# A fitted model's guesses for known or invented materials

With ML-r²SCAN with HSE06 band edges, we obtain for the ZrNi2Ga/ZnTe(110) interface (remark: this method failed a lab check) an electron barrier of 0.90 eV.

Calculations on Br in Al at 650 K with ML-r²SCAN yield a free energy of segregation to grain boundaries of -1.62 eV.

Calculations on CaTi4Zn5Mo (space group P63/mmc, hexagonal) with ML-r²SCAN yield an energy of formation of -0.18 eV per atom.

Calculations on R-3 MgPdF6(01-12) on Pm-3m CsBr(100) with ML-r²SCAN+rVV10 (remark: this method failed a lab check) yield a work of separation of 0.37 J/m².